Estimates, from a fitted model

Each compound, then its ML-estimated average atomic volume [Å³]
thorium ruthenium silver antimonide (Th3Ru2.88Ag0.12Sb4) 22.9
U2TeO2 19.81
UCl2O8 15.49
BaThMg4 30.0
protactinium hydride (PaH2) 11.53
Gd3Pu2B6Pt16 15.26
calcium uranium selenide (CaUSe3) 26.1
Pr0.01U0.99 21.0
uranium thorium gallium telluride (U0.25Th0.75GaTe) 26.4
ThMg intermetallic 28.8
W2Zn3Al6U3O27 13.20
thulium uranium gold oxide (Tm3U2Au6O11) 15.48
UGe2Ni3 14.64
UKAu5O11F 14.64
K4CdU3O12 15.97
uranium manganese gallium germanide (U4MnGa6Ge6) 18.76
uranium iron silicide (U2Fe2Si) 16.26
ThSe2I2 35.5
U2ScRb3Se2O13 17.47
Mo4Rb4S16Th 27.8
U11Os4 intermetallic 20.8
thallium plutonium chloride (Tl2PuCl5) 29.3
UEu3Te4O14 15.11
SnMnU intermetallic (Pnma, no. 62) 21.0